Output of a DFT surrogate for possibly hypothetical materials (not calculations):

| Crystal | Space group | Functional | Result |
|---|---|---|---|
| Ca3CdN3 | #63 | ML-r2SCAN | estimated energy gap 0.00 eV |
| Fe6Co9Rh10 | #59 | ML-r2SCAN | shear modulus G 90 GPa |
| HfTaN3 | #1 | ML-r2SCAN | formation energy from the elements -1.55 eV atom⁻¹ |
| BaSrZr2W2O12 | P-1 | ML-r2SCAN | estimated energy gap 3.79 eV |